At the ML-HSE06+SOC level, the Ge/In0.375Al0.25Ga0.375As0.5625P0.4375 heterojunction, (001) orientation, at the in-plane lattice constant of Si0.75Ge0.25 (remark: this method failed a lab check) shows a CBO (In0.375Al0.25Ga0.375As0.5625P0.4375 − Ge) of 0.01 eV.
According to ML-r²SCAN, non-crystalline AlSiBOx (Al:Si:B = 46:42:12) (remark: a learned potential made the glass) has a static dielectric constant of 5.38.
According to ML-r²SCAN, Y3Mg3IrCuAg (#174) has an electron-phonon resistivity at 300 K of 48 μΩ-cm.
According to ML-r²SCAN+rVV10, Bi2Sn2Se5 (P-3m1) has a shear modulus of elasticity of 22.8 GPa.
According to ML-r²SCAN, Ba3Tm2O5Cl2 (#139) has an ion-clamped dielectric constant of 3.64.
At the ML-r²SCAN level, Ag2Zn2F7 (#166) shows an estimated band-gap energy of 0.00 eV.
According to ML-r²SCAN+rVV10 with HSE06 band edges, MoTe2 monolayer supported on Mo (100) (remark: this method failed a lab check) has a Schottky barrier height for electrons of 0.68 eV.
At the ML-r²SCAN+rVV10 level, Pnma SrZrO3(101) on F-43m VFeSb(110) (remark: this method failed a lab check) shows a work of separation of 1.59 J m⁻².
At the ML-r²SCAN+U level, Ba2Mg28CoCuO32 (#148) (at 300 K) shows a lattice thermal conductivity κl in the absence of isotopic disorder of 6.9 W/mK.
According to ML-r²SCAN+U, MnTiGeS5 (#2) (remark: without LO-TO splitting) has a maximum zone-center phonon frequency (no LO-TO splitting) of 413 cm-1.
At the ML-r²SCAN level, YIr2 in contact with β-Ga2O3 (-201) shows an energy per unit interface area of -1.45 J m⁻².
According to ML-r²SCAN+rVV10, Ag2NbV2S6 (Pmmm) (remark: without LO-TO splitting) has a maximum zone-center phonon frequency (no LO-TO splitting) of 401 cm-1.